Machine-learning estimates for materials that may not exist (not first-principles results):

ML-DFT (r2SCAN) predicts that NiReAl2TiCsO10 (P-1) has a predicted minimum direct energy gap of 1.85 eV. ML-hybrid DFT (HSE06) gives LiBaScB2O6 (P1) a predicted minimum direct energy gap of 6.04 eV. ML-GW (G0W0@r2SCAN) gives bismutocolumbite (bismuth niobate) a predicted minimum direct energy gap of 4.64 eV. ML-r2SCAN+rVV10 gives Ag2SeBr8 (P-1) a predicted minimum direct energy gap of 1.05 eV. ML-hybrid DFT (HSE06) predicts that AgScCaTe2S (Cmcm) has a predicted minimum direct energy gap of 1.41 eV. ML-hybrid DFT (HSE06) predicts that strontium yttrium sulfide (SrY2S4) (Cmmm) has a predicted minimum direct energy gap of 2.63 eV. ML-r2SCAN+U+rVV10 gives W3Zn2SCl3O6 (P42/mnm) a predicted minimum direct energy gap of 1.40 eV. ML-r2SCAN+rVV10 gives tin zirconium fluoride (Sn2ZrF6) (C2/m) a predicted minimum direct energy gap of 2.63 eV. ML-DFT (r2SCAN) predicts that sodium magnesium arsenide (NaMgAs) (F-43m) has a predicted minimum direct energy gap of 1.69 eV. ML-DFT (r2SCAN) gives gadolinium hafnium selenide (Gd2HfSe5) (Pnma) a predicted minimum direct energy gap of 1.20 eV. ML-r2SCAN+rVV10 gives Cu2SnPS4F (Cmc21) a predicted minimum direct energy gap of 1.31 eV. ML-hybrid DFT (HSE06) gives francium lithium yttrium oxide (FrLiY2O4) (Cmcm) a predicted minimum direct energy gap of 5.03 eV.